Machine-learning estimates, not calculations

MgCl2(0001) (P-3m1) with a MgAg(110) (Pm-3m) overlayer | ML-predicted r2SCAN+rVV10 (remark: this method failed a lab check: work of separation) | work of separation (WoS) 0.2 J/m²
RhTe(10-11) (P63/mmc) with a Ti(10-11) (P63/mmc) overlayer | ML-predicted r2SCAN+rVV10 | work of separation (WoS) 4.08 J/m²
Fm-3m PbF2(110) on P-4m2 InGaAs2(100) [zincblende (110)] | ML-predicted r2SCAN+rVV10 | work of separation (WoS) 0.81 J/m²
CaSnO3(01-12) (R-3) with a ThO2(110) (Fm-3m) overlayer | ML-predicted r2SCAN+rVV10 | work of separation (WoS) 1.36 J/m²
Ca3V2O8(201) (C2/m) with a TiB2(0001) (P6/mmm) overlayer | ML-predicted r2SCAN+rVV10 (remark: this method failed a lab check: work of separation) | work of separation (WoS) 2.93 J/m²
P63/mcm Zr5Si3(10-10) on Fm-3m MgSe(100) | ML-predicted r2SCAN+rVV10 (remark: this method failed a lab check: work of separation) | work of separation (WoS) 1.79 J/m²
HgCdTe2(100) (P-4m2) [zincblende (110)] with a CaSnO3(001) (Pnma) overlayer | ML-predicted r2SCAN+rVV10 | work of separation (WoS) 0.59 J/m²
FeP2(101) (Pnnm) with a NiSb(10-11) (P63/mmc) overlayer | ML-predicted r2SCAN+rVV10 (remark: this method failed a lab check: work of separation) | work of separation (WoS) 2.77 J/m²